Output of a DFT surrogate for possibly hypothetical materials (not first-principles results)

When HfNiGe (F-43m) is calculated with ML-r²SCAN shifted to the HSE06 gap, the energy at which direct absorption first reaches 10 per micrometre is 1.80 eV.

We ran ML-r²SCAN+U on Ni<sub>2</sub>Ba<sub>4</sub>O<sub>7</sub> (P31c) (at 300 K) and found that its lattice thermal diffusivity (D<sub>lat</sub>) is 0.75 mm²/s.

We ran ML-r²SCAN+U on Mn<sub>2</sub>NdTlO<sub>5</sub> (P4/mmm) and found that its elastic constant C<sub>12</sub> is 118 GPa.

When Zr<sub>3</sub>CuSr (I4mm) is calculated with ML-r2SCAN, the imaginary part of the interband dielectric function at 1.25 eV is 31.0.

When MoPb<sub>2</sub>RbF<sub>8</sub> (P2/m) is calculated with ML-r²SCAN+U shifted to the HSE06 gap, the direct optical absorption coefficient α at λ = 589 nm is 0.0 per μm.

We ran ML-r2SCAN on YVB4 (Cmmm) and found that its DOS at the Fermi level is 0.125 per eV per atom.

When Cu<sub>9</sub>TiY<sub>2</sub> (P4/mmm) is calculated with ML-r2SCAN, the reflectance at the dip is 43.4 %.

When Au<sub>4</sub>Rh<sub>2</sub>Ga<sub>9</sub>Zn<sub>5</sub>La<sub>6</sub> (R3m) is calculated with ML-r2SCAN, the plasmonic figure of merit −ε′/ε″ at 633 nm is 0.19.